Surrogate-model predictions for possibly hypothetical materials (not calculations)

We ran ML-r²SCAN on Ir$_6$Ni$_2$Hf [Immm, no. 71] and found that its Im ε$_{inter}$ at ħω = 0.5 eV is 165.
We ran ML-r²SCAN on LaPtCu [P4/nmm] and found that its Im ε$_{inter}$ at ħω = 0.5 eV is 50.
We ran ML-r²SCAN on Al$_5$Cr$_6$Si$_2$Ge$_3$ [P-3, no. 147] and found that its Im ε$_{inter}$ at ħω = 0.5 eV is 33.8.
We ran ML-r²SCAN on Li5Sm2Cu5Ag12 [P-1] and found that its Im ε$_{inter}$ at ħω = 0.5 eV is 128.
We ran ML-r²SCAN on Zr2Ti2CuPd [Cmmm] and found that its Im ε$_{inter}$ at ħω = 0.5 eV is 72.
We ran ML-r²SCAN on Y$_3$Au$_4$Al$_2$ [C2/m, no. 12] and found that its Im ε$_{inter}$ at ħω = 0.5 eV is 71.
We ran ML-r²SCAN on Pd$_7$Ga$_4$Al [P-3m1, no. 164] and found that its Im ε$_{inter}$ at ħω = 0.5 eV is 55.
We ran ML-r²SCAN on La$_2$Ir$_4$ZnGa$_3$ [P-4m2, no. 115] and found that its Im ε$_{inter}$ at ħω = 0.5 eV is 43.5.
We ran ML-r²SCAN on SrZr4Ti4Sb2C5 [P-6m2] and found that its Im ε$_{inter}$ at ħω = 0.5 eV is 53.
We ran ML-r²SCAN on Zr$_6$N [P-31m, no. 162] and found that its Im ε$_{inter}$ at ħω = 0.5 eV is 62.
When Sr$_2$Cu$_3$Ga [P6$_3$/mmc, no. 194] is calculated with ML-r²SCAN, the Im ε$_{inter}$ at ħω = 0.5 eV is 71.
We ran ML-r²SCAN on Ba$_2$PtPdIn$_4$ [Amm2, no. 38] and found that its Im ε$_{inter}$ at ħω = 0.5 eV is 53.
When Zn$_2$Ga$_2$SiB [I4/mmm, no. 139] is calculated with ML-r²SCAN, the Im ε$_{inter}$ at ħω = 0.5 eV is 42.6.
When Tb$_2$AlGe$_3$ [Pnma, no. 62] is calculated with ML-r²SCAN, the Im ε$_{inter}$ at ħω = 0.5 eV is 48.
When Mg$_2$Ti$_4$AlNi$_2$B$_{12}$ [P6/mmm, no. 191] is calculated with ML-r²SCAN, the Im ε$_{inter}$ at ħω = 0.5 eV is 42.8.
We ran ML-r2SCAN+rVV10 on Ni$_3$AgAs$_3$ [Pmmn, no. 59] and found that its Im ε$_{inter}$ at ħω = 0.5 eV is 73.
When YCu$_2$Se$_3$ [C2/m, no. 12] is calculated with ML-r²SCAN, the Im ε$_{inter}$ at ħω = 0.5 eV is 23.3.
We ran ML-r²SCAN on Ba$_2$Co$_4$CuIn$_3$ [P-4m2, no. 115] and found that its Im ε$_{inter}$ at ħω = 0.5 eV is 48.
We ran ML-r²SCAN on YZnPd$_2$Rh$_4$ [P-31m, no. 162] and found that its Im ε$_{inter}$ at ħω = 0.5 eV is 105.
When ZrPd$_4$Al$_3$ [R-3m, no. 166] is calculated with ML-r²SCAN, the Im ε$_{inter}$ at ħω = 0.5 eV is 72.
We ran ML-r²SCAN on YMg4Sn [Pm] and found that its Im ε$_{inter}$ at ħω = 0.5 eV is 73.
We ran ML-r²SCAN on Lu6CuAgSn [Immm] and found that its Im ε$_{inter}$ at ħω = 0.5 eV is 55.
We ran ML-r²SCAN on Hf$_5$Zr$_4$Ta$_2$Al$_{11}$Ga$_{18}$ [P2/m, no. 10] and found that its Im ε$_{inter}$ at ħω = 0.5 eV is 57.
We ran ML-r²SCAN on W2VB2 [Immm] and found that its Im ε$_{inter}$ at ħω = 0.5 eV is 57.
When Hf7MgGa6Pt2 [Pmm2] is calculated with ML-r²SCAN, the Im ε$_{inter}$ at ħω = 0.5 eV is 58.
When MgZr$_4$Al$_5$ [P4/mmm, no. 123] is calculated with ML-r²SCAN, the Im ε$_{inter}$ at ħω = 0.5 eV is 57.
When CaPt2 [P63/mmc] is calculated with ML-r²SCAN, the Im ε$_{inter}$ at ħω = 0.5 eV is 56.
When In$_3$Te$_2$Pb$_5$S$_{10}$ [P4, no. 75] is calculated with ML-r2SCAN+rVV10, the Im ε$_{inter}$ at ħω = 0.5 eV is 6.9.
We ran ML-r²SCAN on BaY4In5 [P4/mmm] and found that its Im ε$_{inter}$ at ħω = 0.5 eV is 35.6.
We ran ML-r²SCAN on YMg$_2$ZrB$_5$ [Immm, no. 71] and found that its Im ε$_{inter}$ at ħω = 0.5 eV is 25.1.
When Ca$_3$Y$_3$Cu$_4$Au$_2$ [Fmmm, no. 69] is calculated with ML-r²SCAN, the Im ε$_{inter}$ at ħω = 0.5 eV is 90.
We ran ML-r²SCAN on NaCd$_{14}$In [Amm2, no. 38] and found that its Im ε$_{inter}$ at ħω = 0.5 eV is 128.